Ti₄NbPt₅ (P4/mmm) by ML-r2SCAN => ⟨ε_2^inter⟩ (800–2500 nm) 33.7
Fr₂TlBr₅ (C2/c) by ML-r2SCAN + SOC => conduction-band spin-splitting constant α 0.0000 eV Å
LaHfSbO₆ (P2/c) by ML-r2SCAN shifted to the HSE06 gap + SOC => 589 nm birefringence 0.058
MgCo₆ZnN₂ (Fm3̄m) by ML-r2SCAN (remark: probably metallic, and in good metals electrons carry most of the heat) => amorphous limit of the lattice thermal conductivity 1.64 W/m-K
ScCo₃Ga₂ (P6mm) by ML-r2SCAN => net spin moment 0.001 Bohr magnetons per atom
Cs₂Li₂TiSe₄ (P1) by ML-r2SCAN => longitudinal sound velocity 2.88 km/s
InSrY₂Au (P4/mmm) by ML-r2SCAN => ρ × λ (worst axis) 34.7 ×10⁻¹⁶ Ω m²
Sr₃CrO₆ (Pc) by ML-r2SCAN => vibrational contribution to the free energy at 298 K 21 meV atom⁻¹